## junction between KTa$_{0.75}$Nb$_{0.25}$O$_{3}$ and KTa$_{0.5}$Nb$_{0.5}$O$_{3}$, strained to SrTiO$_{3}$ (001)
an ML model of a dielectric-dependent hybrid with spin–orbit coupling results
remark: this method failed a lab check
E$_{v}$(KTa$_{0.75}$Nb$_{0.25}$O$_{3}$) - E$_{v}$(KTa$_{0.5}$Nb$_{0.5}$O$_{3}$): 0.0 eV

## film of Nb$_{2}$GaC (10$\bar{1}$0) (P6$_{3}$/mmc) on DyNiSb (100) (F$\bar{4}$3m)
ML-r²SCAN+rVV10 results
remark: this method failed a lab check
ideal work of separation: 1.9 J/m2